{"compound": "a-Mg0.48In0.38Al0.14O1.26", "method": "ML-r2SCAN+rVV10", "remark": "a learned potential made the glass", "formation energy per atom [eV atom⁻¹]": -2.45}
{"compound": "intermetallic SrPtBi2(001)", "space_group": "P4/nmm", "method": "ML-r2SCAN+rVV10", "workfunction [eV]": 4.21}
{"compound": "AuGa on AlGaSb2(001)", "method": "ML-r2SCAN", "interfacial energy [J/m²]": 0.49}
{"compound": "BiSi2Ti6", "space_group": "P-62m", "method": "ML-r2SCAN", "ρ(300 K) [uOhm cm]": 52}
{"compound": "Ni(Hf) alloy at 400 K", "method": "ML-r2SCAN", "grain boundary segregation free energy [eV]": -0.91}
{"compound": "Al9Cu5Ir2LaLu(110)", "space_group": "I4_1/amd", "method": "ML-r2SCAN", "surface formation energy [J/m²]": 1.63}
{"compound": "Ta2Fe2SnTe (tantalum iron tin telluride)", "space_group": "P-4m2", "method": "ML-HSE06", "estimated bandgap [eV]": 1.33}
{"compound": "a-Nb0.49Ti0.42La0.09O2.2", "method": "ML-r2SCAN+rVV10", "remark": "a learned potential made the glass", "formation energy per atom [eV atom⁻¹]": -3.12}